Rough figures, taken from calculations and perturbed at random

Formula & Symmetry & Case & Theory & Remark & Result \\
\hline
NiSi & - & Nb_Ni–V_Ni complex, orthorhombic & approximate r2SCAN & - & migration barrier (along [0 1 0]) 2.23 eV \\
GeO2 & P42/mnm & Sn atom at an interstitial site carrying total charge +4, rutile & approximate HSE06 & - & migration energy (along [0 1 0]) 2.22 eV \\
BN & - & C(i)^0, zinc-blende & approximate r2SCAN & - & rate-limiting migration barrier (in all three dimensions) 2.11 eV \\
AlAs & F-43m & B(i) in the -1 charge state, zinc-blende & approximate r2SCAN & - & hopping barrier for long-range diffusion (in all three dimensions) 0.54 eV \\
Ni & Fm-3m & interstitial B atoms, fcc & approximate r2SCAN & - & migration barrier (in all three dimensions) 1.25 eV \\
SnO2 & - & Ar_i in the 0 charge state, rutile & approximate r2SCAN & - & migration barrier (along [0 0 1]) 0.14 eV \\
La2O3 & - & -1 state of H in interstitial configuration, hexagonal & approximate r2SCAN & - & migration energy (within the (0 0 1) plane) 1.07 eV \\
TiC & Fm-3m & Mg_Ti with a neighbouring V_Ti, rock-salt & approximate r2SCAN & The search reached its limit of time before it had tried every likely hop, so a lower path is likelier than usual; In r2SCAN the search met a form with two or more host atoms on other elements' sites, 3.7 eV under the path's top; The C atoms round a vacancy of Ti can bond to each other in many ways, of which a search meets only some & diffusion barrier (in all three dimensions) 6.3 eV \\
orthorhombic YF3 & - & Sb(i) carrying total charge +3 & approximate r2SCAN & - & long-range migration barrier (along [0 1 0]) 1.53 eV \\
wurtzite ZnO & - & Fe atom at an interstitial site with charge +2, unpaired electrons: 4 & approximate r2SCAN & - & migration barrier (within the (0 0 1) plane) 0.53 eV \\
SiC & - & Na in interstitial configuration in charge state +1, 3C & approximate r2SCAN & - & migration barrier (in all three dimensions) 1.34 eV \\
CoSi2 & Fm-3m & B(i), fluorite-type & approximate r2SCAN & The final single points moved r2SCAN's barrier by -0.30 eV, so it depends on the k-points, or on which electronic state a run finds; In r2SCAN a form with the displaced host atom further from the guest, or the host further rearranged, lies up to 0.7 eV below the lowest compact form & energy barrier for diffusion (excluding formation) (in all three dimensions) 1.53 eV \\